According to ML-r²SCAN, the V3Be/a-HfO2 interface (remark: a learned potential made the glass) has an unrelaxed work of separation of 3.41 J/m².